Values estimated by a neural network for possibly hypothetical materials (not calculations):

Task: estimate the ML-DFT (r2SCAN) result for Y4Sn2Ni (I4/mmm).
Answer: interband ε2 (2 eV) 16

Q: What does ML-r2SCAN+rVV10 give for Si1 Te1 Ti1 (P4/nmm, No. 129)?
A: The interband ε2 (2 eV) is 13.

Task: estimate the ML-DFT (r2SCAN) result for intermetallic TaFeAgTi (Pca21, No. 29).
Answer: interband ε2 (2 eV) 22

Q: What does ML-DFT (r2SCAN) give for CrMn2AlC (chromium manganese aluminum carbide) (P4/mmm, No. 123)?
A: The interband ε2 (2 eV) is 17.

Task: estimate the ML-DFT (r2SCAN) result for MnTa3Te6 (manganese tantalum telluride) (P63/mcm, No. 193).
Answer: interband ε2 (2 eV) 10

Task: estimate the ML-DFT (r2SCAN) result for intermetallic CuTi2V (P4/mmm, No. 123).
Answer: interband ε2 (2 eV) 19

Q: What does ML-DFT (r2SCAN) give for AgPd8Ge4 (silver palladium germanide) (I4/m, No. 87)?
A: The interband ε2 (2 eV) is 17.

Task: estimate the ML-r2SCAN+rVV10 result for LaPtBi2 (P4/nmm).
Answer: interband ε2 (2 eV) 13

Task: estimate the ML-DFT (r2SCAN) result for Zr2ScNbV2O4 (P3m1).
Answer: interband ε2 (2 eV) 18

Q: What does ML-DFT (r2SCAN) give for N2 Sb1 (P4/nmm, No. 129)?
A: The interband ε2 (2 eV) is 4.2.

Task: estimate the ML-DFT (r2SCAN) result for intermetallic Ba2Mg3In6Pt2 (Pmmn, No. 59).
Answer: interband ε2 (2 eV) 21

Task: estimate the ML-DFT (r2SCAN) result for intermetallic La2CuSn (P21/m, No. 11).
Answer: interband ε2 (2 eV) 16

Q: What does ML-DFT (r2SCAN) give for NdOsNi4H7 (neodymium osmium nickel hydride) (I-4m2, No. 119)?
A: The interband ε2 (2 eV) is 15.

Task: estimate the ML-DFT (r2SCAN) result for intermetallic Sr2Ni3In2 (Cmcm, No. 63).
Answer: interband ε2 (2 eV) 14

Q: What does ML-DFT (r2SCAN) give for ordered BaIn0.5Ga0.5 (Amm2, No. 38)?
A: The interband ε2 (2 eV) is 13.

Q: What does ML-DFT (r2SCAN) give for intermetallic Sn2ZnAl8 (P4/mmm, No. 123)?
A: The interband ε2 (2 eV) is 32.

Q: What does ML-DFT (r2SCAN) give for AgRu6Ge2 (silver ruthenium germanide) (C2/m, No. 12)?
A: The interband ε2 (2 eV) is 36.

Q: What does ML-DFT (r2SCAN) give for intermetallic In5Sn (Cmmm, No. 65)?
A: The interband ε2 (2 eV) is 19.

Q: What does ML-DFT (r2SCAN) give for Ga8 Mg2 S1 (P4/mmm, No. 123)?
A: The interband ε2 (2 eV) is 28.

Q: What does ML-DFT (r2SCAN) give for intermetallic Tl2Cu4AgBi3 (P-4m2, No. 115)?
A: The interband ε2 (2 eV) is 25.

Q: What does ML-DFT (r2SCAN) give for intermetallic MoNiCuCa (F-43m, No. 216)?
A: The interband ε2 (2 eV) is 23.

Task: estimate the ML-DFT (r2SCAN) result for intermetallic Ti8Nb2Rh (C2/m, No. 12).
Answer: interband ε2 (2 eV) 23

Task: estimate the ML-r2SCAN+rVV10 result for Sr2LaTe3 (P-3m1).
Answer: interband ε2 (2 eV) 0.9

Q: What does ML-r2SCAN+rVV10 give for Pd7Se4 (palladium selenide) (P21212, No. 18)?
A: The interband ε2 (2 eV) is 16.

Task: estimate the ML-DFT (r2SCAN) result for intermetallic Sr3Zn3Al8 (C2/m, No. 12).
Answer: interband ε2 (2 eV) 28

Task: estimate the ML-DFT (r2SCAN) result for B4 Fe6 Ge5 Nb10 Zn3 (C2/m, No. 12).
Answer: interband ε2 (2 eV) 23

Task: estimate the ML-DFT (r2SCAN) result for BaNdSi2 (barium neodymium silicide) (Amm2, No. 38).
Answer: interband ε2 (2 eV) 14

Task: estimate the ML-DFT (r2SCAN) result for Sc2ZrCd6 (C2/m).
Answer: interband ε2 (2 eV) 17

Q: What does ML-r2SCAN+rVV10 give for 1T-CrSe2?
A: The interband ε2 (2 eV) is 6.2.

Task: estimate the ML-DFT (r2SCAN) result for intermetallic La3Pd2Cu3 (Cmcm, No. 63).
Answer: interband ε2 (2 eV) 13

Task: estimate the ML-DFT (r2SCAN) result for intermetallic Ti2ReAu2 (P4/mbm, No. 127).
Answer: interband ε2 (2 eV) 27

Task: estimate the ML-DFT (r2SCAN) result for MgTlGa2 (P4mm).
Answer: interband ε2 (2 eV) 20